Crystal  Space group  Theory  Estimated energy gap [eV]
CsCd2F5·2H2O  Immm, No. 71  ML-HSE06  5.53
K3Ca33Ga4Bi2P27  P2_1, No. 4  ML-HSE06  1.21
C14H20FNOSe  P2_1, No. 4  ML-HSE06  4.59
Zr3GaCu8Sb3SO18  P2_1, No. 4  ML-G0W0 with spin-orbit coupling  1.92
yttrium scandium iridium oxide YSc17Ir6O36  P1, No. 1  ML-HSE06  3.87
YZn(PO4)(SO4)  I-4m2, No. 119  ML-HSE06  6.32
cesium magnesium copper bromide Cs2MgCuBr6  Fm-3m, No. 225  ML-HSE06  0.67
C8H7BrN4  Pca2_1, No. 29  ML-HSE06  3.98
beryllium aluminum titanium oxide BeAlTiO4  Pmc2_1, No. 26  ML-HSE06  2.40
Ag4Bi8Pd2Se4S13  P4/mmm  ML-HSE06  0.00
copper bismuth tungsten oxide Cu4BiW2O8  P2/c, No. 13  ML-HSE06  0.04
TlICl2  R-3m, No. 166  ML-HSE06  2.53
Ca4S3  I-43d  ML-HSE06  0.00
Sr2NpMoO6  P4/mbm  ML-HSE06  1.47
Si11As4  Amm2, No. 38  ML-DD-RSH-CAM with spin-orbit coupling  0.97
RbHgCl2F  P2_1/m, No. 11  ML-HSE06  3.84
YBiSc2(AlO3)4  P1  ML-HSEsol  5.03
PbGa2Se2S2  Cccm, No. 66  ML-HSE06  2.76
BaAgTiNbO6  F-43m, No. 216  ML-HSE06  2.91
Al4H6C3(YP4O16)(PO4)  P21  ML-HSE06  6.56
lithium manganese hafnium oxide Li2MnHfO4  P4_1, No. 76  ML-HSE06  4.17
Co2PdTe3  P21/m  ML-HSE06  0.00
zinc cobalt aluminum carbide ZnCo2AlC  Cmcm, No. 63  ML-HSE06  0.00
Cs2Ge2O5  C2/c, No. 15  ML-HSE06  5.14